Estimates, from a fitted model

Table. ML-estimated Debye temperature [kelvin].
Sr2Cu0.98Zn0.02O3: 440
NbGeAs: 420
TbSn2Zr: 260
orthorhombic LaSbSe (Pnma, orthorhombic): 250
LaCuGe3: 300
ErCa2IrO6: 430
YSn3Ni: 240
F19Rb3Si4: 250
LaMoAsO: 300
MgI1.9Nb0.1O6: 260
CuH5C2O4I: 250
HfTa2: 190
YMgZn14Rh: 340
orthorhombic Zn2Si (Pnma, orthorhombic): 400
CsTiSN: 260
ScP2: 520